At the ML-r2SCAN with HSE06 band edges level, Si(111) with an YIr2 overlayer, with Ge segregated at the interface (remark: this method failed a lab check) shows a φ_Bn of 0.55 eV. According to ML-r2SCAN with HSE06 band edges, GaN(000-1) with an IrGe overlayer (remark: this method failed a lab check) has a φ_Bn of 0.90 eV. According to ML-r2SCAN with HSE06 band edges, BP(001) with a TaV2 overlayer (remark: this method failed a lab check) has a φ_Bn of 0.95 eV. According to ML-r2SCAN with HSE06 band edges, Si(001) with a Lu5Si3 overlayer, with Cl segregated at the interface (remark: this method failed a lab check) has a φ_Bn of 0.19 eV. According to ML-r2SCAN with HSE06 band edges, Ge(001) with an AuPb2 overlayer (remark: this method failed a lab check) has a φ_Bn of 0.67 eV. According to ML-r2SCAN with HSE06 band edges, Ti2Cu3 on GaN(10-10) (remark: this method failed a lab check) has a φ_Bn of 0.58 eV. According to ML-r2SCAN with HSE06 band edges, 3C-SiC(001) with a Pd3P overlayer (remark: this method failed a lab check) has a φ_Bn of 0.62 eV. According to ML-r2SCAN with HSE06 band edges, Nb3Sn on AlGaN2(10-10) (remark: this method failed a lab check) has a φ_Bn of 1.79 eV. At the ML-r2SCAN with HSE06 band edges level, InGaP2(110) with a TaRu overlayer (remark: this method failed a lab check) shows a φ_Bn of 0.80 eV. At the ML-r2SCAN with HSE06 band edges level, 3C-SiC(110) with a PdSb2 overlayer (remark: this method failed a lab check) shows a φ_Bn of 0.65 eV. According to ML-r2SCAN with HSE06 band edges, diamond(111) with a VP overlayer (remark: this method failed a lab check) has a φ_Bn of 4.16 eV. According to ML-r2SCAN with HSE06 band edges, GaN(10-10) with a Pt2Sn3 overlayer (remark: this method failed a lab check) has a φ_Bn of 1.25 eV.